Predictions of a model fitted to DFT for real and hypothetical materials (not first-principles results)

Pt(111)/ruthenium diboride-type OsB₂(210) by ML-r2SCAN+rVV10 (remark: this method failed a lab check) → work of separation W_sep 3.74 J/m^2
Pt(001)/Sr-terminated cubic perovskite-type SrMoO₃(001) by ML-r2SCAN+rVV10 (remark: this method failed a lab check) → work of separation W_sep 2.02 J/m^2
Sc(0001) on Ti-ended Ti2SC(0001) (211 MAX structure) by ML-r2SCAN+rVV10 (remark: this method failed a lab check) → work of separation W_sep 3.40 J/m^2
Ru(0001)/anti-rutile-type Ti₂N(110) by ML-r2SCAN+rVV10 (remark: this method failed a lab check) → work of separation W_sep 4.14 J/m^2
Ga(010)/fluorite-type NiSi₂(111) by ML-r2SCAN+rVV10 (remark: this method failed a lab check) → work of separation W_sep 1.94 J/m^2
Re(0001)/Nb-terminated aluminium diboride-type NbB₂(0001) by ML-r2SCAN+rVV10 (remark: this method failed a lab check) → work of separation W_sep 5.77 J/m^2
La(111)/wurtzite-type ZnO(112̄0) by ML-r2SCAN+rVV10 (remark: this method failed a lab check) → work of separation W_sep 2.41 J/m^2
Pt(001)/TiAl-terminated antiperovskite-type Ti₃AlC(001) by ML-r2SCAN+rVV10 (remark: this method failed a lab check) → work of separation W_sep 5.29 J/m^2
Os(0001)/scheelite-type CaMoO₄(112) by ML-r2SCAN+rVV10 (remark: this method failed a lab check) → work of separation W_sep 0.99 J/m^2
W(110)/wurtzite-type ZnO(101̄0) by ML-r2SCAN+rVV10 (remark: this method failed a lab check) → work of separation W_sep 2.40 J/m^2
Sr(001)/rock salt-type VN(001) by ML-r2SCAN+rVV10 (remark: this method failed a lab check) → work of separation W_sep 1.17 J/m^2
Cr(110)/wurtzite-type BeO(101̄0) by ML-r2SCAN+rVV10 (remark: this method failed a lab check) → work of separation W_sep 1.05 J/m^2
Au(001)/fluorite-type CaF₂(110) by ML-r2SCAN+rVV10 (remark: this method failed a lab check) → work of separation W_sep 0.49 J/m^2
V(110)/Nb-terminated aluminium diboride-type NbB₂(0001) by ML-r2SCAN+rVV10 (remark: this method failed a lab check) → work of separation W_sep 5.45 J/m^2
Pt(001)/TiAl-terminated antiperovskite-type Ti₃AlC(111) by ML-r2SCAN+rVV10 (remark: this method failed a lab check) → work of separation W_sep 6.24 J/m^2
Cu(111)/berlinite-type GaPO₄(011̄2) by ML-r2SCAN+rVV10 (remark: this method failed a lab check) → work of separation W_sep 0.87 J/m^2